Estimates, from a fitted model

# ML-estimated thermal conductivity λ [W/(cm K)]; ML-estimated formation energy [eV/atom]; ML-estimated polycrystalline bulk modulus [GPa]
MnLaS2Cl: 0.0110 -1.98 55
Tl9GaSe6: 0.00365 -0.41 21
Pr0.98Sb0.7776Ge0.0324Te1.21 (P4/nmm, no. 129): 0.078 -1.35 61
R-3c NaCeTi2O6: 0.0238 -3.34 160
Ge0.3O0.7C: 0.109 -0.44 17
PtN3: 0.376 0.63 80
Gd0.28Sm0.72ScO3: 0.0215 -3.90 180
RbNa3Tb2Te5 (Cmcm, no. 63): 0.0078 -1.37 24
O7Tm2Zr2: 0.0188 -3.84 170
In4Ni: 0.309 -0.14 63
Cu2CaTeO6: 0.0288 -1.60 110
Rb3Bi2I6Cl3: 0.00236 -1.15 14
CsF4Y: 0.0189 -3.98 42
Mn0.97Ba0.03F: 0.0323 -2.15 71
Yb0.03Ce0.97Co2Ge2: 0.220 -0.61 110
Eu0.8Pr0.2H3O3: 0.0281 -1.99 65
CrSbS4: 0.0243 -0.51 37
Re3P7 (Im-3m, no. 229): 0.153 -0.46 210
Nd2BeCr2SiN8: 0.0458 -0.98 150
K0.5Cs0.5Br: 0.0122 -2.07 14
CsLi2I3: 0.0058 -1.55 14
RuSi2: 0.168 -0.50 200
LaAg0.024Cu0.376Te2: 0.0098 -1.39 53
C0.98B0.02: 8.5 -0.01 390
Gd3AlO6: 0.0306 -3.74 150
CsBi: 0.0069 -0.49 13
K2AlAuF8: 0.0139 -2.75 36
Cu0.75Ag0.198Li0.002InTe2: 0.0188 -0.32 41
CsCr0.7In1.3S4: 0.0094 -1.01 33
PrCd2CoP3: 0.0464 -0.69 77
KSe (I4/mcm, no. 140): 0.0112 -1.10 18
Zn5H22Cl4O26: 0.0109 -0.85 32